Estimated by a model fitted to DFT

titanium carbide (100) (Fm-3m)/silicon carbide (110) (F-43m) stack; ML-predicted r2SCAN+rVV10 (remark: this method failed a lab check: work of separation); interface separation energy: 2.83 J/m²
scandium digermanide (001) (Cmcm)/strontium sulfide (100) (Fm-3m) stack; ML-predicted r2SCAN+rVV10 (remark: this method failed a lab check: work of separation); interface separation energy: 0.62 J/m²
Hf2Ge(112) (I4/mcm)/strontium metaantimonate (11-20) (P-31m) stack; ML-predicted r2SCAN+rVV10 (remark: this method failed a lab check: work of separation); interface separation energy: 4.3 J/m²
ditungsten carbide (101) (Pbcn)/Pt2Si3(0001) (P63/mmc) stack; ML-predicted r2SCAN+rVV10; interface separation energy: 3.94 J/m²
RbHoO2(10-14) (R-3m)/gallium oxide (100) (C2/m) stack; ML-predicted r2SCAN+rVV10; interface separation energy: 0.89 J/m²
barium sulfide (100) (Fm-3m)/cadmium selenide (10-10) (P63mc) stack; ML-predicted r2SCAN+rVV10; interface separation energy: 0.59 J/m²
Ti2GaC(0001) (P63/mmc)/Ga4GeO8(20-1) (C2/m) stack; ML-predicted r2SCAN+rVV10 (remark: this method failed a lab check: work of separation); interface separation energy: 3.03 J/m²
silver aluminum selenide (101) (I-42d)/calcium selenide (100) (Fm-3m) stack; ML-predicted r2SCAN+rVV10; interface separation energy: 0.46 J/m²
thorium mononitride (111) (Fm-3m)/NdMg2(111) (Fd-3m) stack; ML-predicted r2SCAN+rVV10; interface separation energy: 2.71 J/m²
gold(111)/scheelite-type YLF(112) interface; ML-predicted r2SCAN+rVV10 (remark: this method failed a lab check: a work of adhesion's change between two substrates); work of interfacial separation per unit area: 0.38 J/m²
thulium nitride (100) (Fm-3m)/tin dioxide (110) (P42/mnm) stack; ML-predicted r2SCAN+rVV10; interface separation energy: 1.29 J/m²
I4/mcm Hf2Ge(112) on P-3m1 SrMg2N2(0001); ML-predicted r2SCAN+rVV10 (remark: this method failed a lab check: work of separation); interface separation energy: 2.12 J/m²
I41md TaP(103) on R3m KNO3(11-20); ML-predicted r2SCAN+rVV10 (remark: this method failed a lab check: work of separation); interface separation energy: 0.63 J/m²
TiTc(110) (Pm-3m)/zinc orthostannate (010) (Imma) [spinel (110)] stack; ML-predicted r2SCAN+rVV10 (remark: this method failed a lab check: work of separation); interface separation energy: 3.97 J/m²
PtIn2(110) (Fm-3m)/LuMg(110) (Pm-3m) stack; ML-predicted r2SCAN+rVV10; interface separation energy: 2.5 J/m²
SrNbO3(101) (Pnma)/sodium bromide (100) (Fm-3m) stack; ML-predicted r2SCAN+rVV10 (remark: this method failed a lab check: work of separation); interface separation energy: 1.01 J/m²
indium(101) (I4/mmm)/Sc5Si3(0001) (P63/mcm) stack; ML-predicted r2SCAN+rVV10; interface separation energy: 2.14 J/m²
P63/mmc Ti3AlC2(0001) on Pm-3m LaZn(110); ML-predicted r2SCAN+rVV10; interface separation energy: 2.76 J/m²
P6/mmm ScB2(11-20) on P-4m2 Si3Ge(110) [diamond structure (100)]; ML-predicted r2SCAN+rVV10 (remark: this method failed a lab check: work of separation); interface separation energy: 3.08 J/m²
lanthanum tristannide (100) (Pm-3m)/rubidium hexachloroplatinate (100) (Fm-3m) stack; ML-predicted r2SCAN+rVV10 (remark: this method failed a lab check: work of separation); interface separation energy: 0.49 J/m²
titanium diantimonide (110) (I4/mcm)/MnPd(001) (P4/mmm) stack; ML-predicted r2SCAN+rVV10; interface separation energy: 2.69 J/m²
nickel oxide (100) (Fm-3m)/iron diarsenide (101) (Pnnm) stack; ML-predicted r2SCAN+rVV10; interface separation energy: 1.07 J/m²
iridium oxide (100) (P42/mnm)/copper diselenide (101) (Pnnm) stack; ML-predicted r2SCAN+rVV10; interface separation energy: 1.19 J/m²
Pt(111) on NiGe(111) (MnP structure); ML-predicted r2SCAN+rVV10 (remark: this method has passed no lab check, and failed one on pairs that react); work of interfacial separation per unit area: 3.87 J/m²